Estimates for ideal, clean interfaces

Task: estimate the ML-r2SCAN+rVV10 result for orthorhombic LaOS (110) on a trigonal La2O2Se (0001) substrate.
Answer: work of separation 0.9 J/m^2

Q: What does ML-r2SCAN+rVV10 give for R-3c LaAlO3(11-20) on Ia-3 Y2O3(110)?
A: The work of separation is 1.8 J/m^2.

Q: What does ML-r2SCAN+rVV10 give for C49 ZrSi2 (001) on a hexagonal YB2 (10-11) substrate?
A: The work of separation is 2.2 J/m^2.

Task: estimate the ML-r2SCAN+rVV10 result for Cmcm KCuO2(010) on P-31m PbSb2O6(10-12).
Answer: work of separation 0.8 J/m^2

Q: What does ML-r2SCAN+rVV10 give for R-3m Pt3Te4(0001) on P4/mbm Nb3Si2(110)?
A: The work of separation is 1.9 J/m^2.

Q: What does ML-r2SCAN+rVV10 give for β′-TaRu (101) on a trirutile ZnSb2O6 (100) substrate (remark: this method failed a lab check: work of separation)?
A: The work of separation is 4.4 J/m^2.

Task: estimate the ML-r2SCAN+rVV10 result for cubic ScPt3 (110) on a hexagonal Ru (10-11) substrate.
Answer: work of separation 4.4 J/m^2

Task: estimate the ML-r2SCAN+rVV10 result for Pm-3m ZrIr3(100) on R-3m NaTmS2(10-14) (remark: this method failed a lab check: work of separation).
Answer: work of separation 2.4 J/m^2